Surrogate-model predictions

GaN, Ni_i^+1, wurtzite
functional: surrogate HSE06
migration barrier: 0.83 eV